MgH$_{10}$PbC$_{16}$O$_4$ (P$\bar{1}$, #2)
functional: ML-HSE06 hybrid DFT
estimated VBM–CBM gap: 3.60 eV

Co4PdPt5 (P4/mmm)
functional: ML-HSE06 hybrid DFT
estimated VBM–CBM gap: 0.00 eV

RbCaPO4 (P21/m)
functional: ML-HSE06 hybrid DFT
estimated VBM–CBM gap: 6.68 eV

lithium copper pyrophosphate (C2/c, #15)
functional: ML-DD-RSH-CAM with spin-orbit coupling
estimated VBM–CBM gap: 7.34 eV

RaSrZrTiN$_4$ (P4mm, #99)
functional: ML-HSE06 hybrid DFT
estimated VBM–CBM gap: 1.82 eV

monoclinic URb2I4Br2 (No. 12)
functional: ML-HSE06 hybrid DFT
estimated VBM–CBM gap: 2.70 eV

tetragonal MnCaP2 (No. 129)
functional: ML-HSE06 hybrid DFT
estimated VBM–CBM gap: 0.00 eV

NaFeTi$_2$O$_6$ (Pmc2$_1$, #26)
functional: ML-HSE06 hybrid DFT
estimated VBM–CBM gap: 3.58 eV

CuZn3P2S2 (P21)
functional: ML-DD-r2SCANH with spin-orbit coupling
estimated VBM–CBM gap: 1.53 eV

NH$_4$VO$_2$(HAsO$_4$) (Pca2$_1$, #29)
functional: ML-HSE06 hybrid DFT
estimated VBM–CBM gap: 4.25 eV

Lu$_2$SiHgBi$_2$Pt$_4$ (P3m1, #156)
functional: ML-HSE06 hybrid DFT
estimated VBM–CBM gap: 0.00 eV

Mg$_8$RuSi$_3$O$_{16}$ (Pm, #6)
functional: ML-G0W0 with spin-orbit coupling
estimated VBM–CBM gap: 3.31 eV